Machine-learning estimates, not calculations

{"formula": "trigonal Ti2O(01-11)/cubic TmAu(100) junction", "xc": "surrogate r²SCAN+rVV10", "separation work [J/m^2]": 2.79}
{"formula": "antiperovskite Ti3InN(111)/rhombohedral MgTiO3(0001) junction", "xc": "surrogate r²SCAN+rVV10", "remark": "this method failed a lab check: work of separation", "separation work [J/m^2]": 1.99}
{"formula": "R-3m RbNdS2(0001) on R-3m GeSb2Te4(0001)", "xc": "surrogate r²SCAN+rVV10", "separation work [J/m^2]": 0.3}
{"formula": "P6/mmm TiB2(10-12) on Immm RbO(011)", "xc": "surrogate r²SCAN+rVV10", "remark": "this method failed a lab check: work of separation", "separation work [J/m^2]": 0.61}